Machine-learning estimates:

| Compound | Space group | System | Theory | E_form [eV] |
|---|---|---|---|---|
| AgAlGa2Se4 | I-4 | neutral Al vacancy, Al-rich | ML-DFT (r2SCAN) | 2.44 |
| Y3Ga5O12 | Ia-3d | neutral Ga vacancy, Ga-rich | ML-DFT (r2SCAN) | 9.13 |
| Ag4Bi2O5 | Pnna | V_O^{×} defect, O-rich chemical potentials | ML-DFT (r2SCAN) | 2.34 |
| Bi3S4 | R-3 | neutral Bi vacancy, Bi-rich | ML-DFT (r2SCAN) | -0.78 |
| BS3 | Cmcm | V_S^{×} defect, S-rich chemical potentials | ML-r²SCAN+rVV10 | 0.85 |
| KYZrO4 | P-421m | neutral K vacancy, K-rich | ML-DFT (r2SCAN) | 4.23 |
| ordered TlAs0.75P0.25 | Pmm2 | V_P^{×} defect, P-rich chemical potentials | ML-r²SCAN+rVV10 | 1.12 |
| Ga4Al3Ge14P7 | Pmm2 | V_Ga^{×} defect, Ga-rich chemical potentials | ML-r²SCAN+rVV10 | 2.92 |
| La4Cu6ZnS10 | P-1 | V_Cu^{×} defect, Cu-rich chemical potentials | ML-DFT (r2SCAN) | 0.37 |
| Ba4Ga2PdPtO12 | P4/nmm | V_O^{×} defect, O-rich chemical potentials | ML-DFT (r2SCAN) | 0.04 |
| KGa3As2Se2 | Cm | V_Se^{×} defect, Se-rich chemical potentials | ML-DFT (r2SCAN) | 2.68 |
| Y2IrPtC | P4/mmm | V_Pt^{×} defect, Pt-rich chemical potentials | ML-DFT (r2SCAN) | 1.79 |
| Nb3Se2 | Immm | neutral Se vacancy, Se-rich | ML-DFT (r2SCAN) | 3.51 |
| KIrGe | P4/nmm | V_Ge^{×} defect, Ge-rich chemical potentials | ML-DFT (r2SCAN) | 3.17 |
| C12H8O3S | P-1 | V_O^{×} defect, O-rich chemical potentials | ML-DFT (r2SCAN) | 2.25 |
| Ta2TiNb3Ru6 | Pm-3m | neutral Ru vacancy, Ru-rich | ML-DFT (r2SCAN) | 1.06 |
| ScCr4Re2Se8 | P-1 | V_Se^{×} defect, Se-rich chemical potentials | ML-DFT (r2SCAN) | 3.01 |
| strontium metatantalate (SrTa2O6) | C2/c | V_O^{×} defect, O-rich chemical potentials | ML-DFT (r2SCAN) | 6.18 |
| Zr4BN2 | P63/m | neutral B vacancy, B-rich | ML-DFT (r2SCAN) | 1.92 |
| ScWAs3 | P1 | V_Sc^{×} defect, Sc-rich chemical potentials | ML-DFT (r2SCAN) | 4.29 |
| MgPb(AlO3)2 | R-3 | V_O^{×} defect, O-rich chemical potentials | ML-DFT (r2SCAN) | 2.78 |
| CoVO4 | I41/amd | v_O^{×} defect, O-rich chemical potentials | ML-DFT (r2SCAN) | 2.86 |
| Ca4Nb2O9 | P-3c1 | V_O^{×} defect, O-rich chemical potentials | ML-DFT (r2SCAN) | 6.29 |
| Ti3MoP4 | I-43m | V_P^{×} defect, P-rich chemical potentials | ML-DFT (r2SCAN) | 2.57 |
| MgCo2O4 | P4122 | neutral O vacancy, O-rich | ML-r²SCAN+U | 3.74 |
| LaPrY2B24 | Pnma | neutral B vacancy, B-rich | ML-DFT (r2SCAN) | 2.64 |
| La2AgGaTe5 | Cmc21 | V_La^{×} defect, La-rich chemical potentials | ML-r²SCAN+rVV10 | 6.22 |
| Ag2MnGeS4 | I-4 | V_Ge^{×} defect, Ge-rich chemical potentials | ML-DFT (r2SCAN) | 3.89 |
| AgNi3S4 | P42/m | V_Ni^{×} defect, Ni-rich chemical potentials | ML-r²SCAN+rVV10 | 1.77 |
| Cu2GaAlS4 | I-4 | V_Cu^{×} defect, Cu-rich chemical potentials | ML-DFT (r2SCAN) | 0.56 |
| orthopyroxene zinc metasilicate | - | V_Zn^{×} defect, Zn-rich chemical potentials | ML-DFT (r2SCAN) | 6.83 |
| YTi3N4 | R-3m | V_N^{×} defect, N-rich chemical potentials | ML-DFT (r2SCAN) | 3.14 |